Properties predicted by machine learning for possibly hypothetical materials (not first-principles results).

Y$_{2}$RuZn$_{6}$ in #164 | ML-DFT-r2SCAN | −ε′/ε″ (633 nm) 0.21
La$_{6}$Al$_{5}$Sn in #65 | ML-DFT-r2SCAN | −ε′/ε″ (633 nm) 0.16
Mg6CuAg5 in Cmmm | ML-DFT-r2SCAN | −ε′/ε″ (633 nm) 0.86
Y2RuCuCo4 in Amm2 | ML-DFT-r2SCAN | −ε′/ε″ (633 nm) 0.13
CaIrZn in Imma | ML-DFT-r2SCAN | −ε′/ε″ (633 nm) 0.34
Ag2AuZn in P4/mmm | ML-DFT-r2SCAN | −ε′/ε″ (633 nm) 3.27
Mn$_{21}$Ir$_{3}$AuC$_{4}$ in #20 | ML-DFT-r2SCAN | −ε′/ε″ (633 nm) 0.00
CoZn$_{5}$ in #65 | ML-DFT-r2SCAN | −ε′/ε″ (633 nm) 0.16
Sr2PtAu3Sn4 in P-4m2 | ML-DFT-r2SCAN | −ε′/ε″ (633 nm) 0.49
Sr$_{2}$La$_{4}$Gd$_{3}$In$_{27}$ in #123 | ML-DFT-r2SCAN | −ε′/ε″ (633 nm) 0.86
NbPt$_{8}$ in #139 | ML-DFT-r2SCAN | −ε′/ε″ (633 nm) 0.16
CaY3Mg4 in P4/mmm | ML-DFT-r2SCAN | −ε′/ε″ (633 nm) 0.22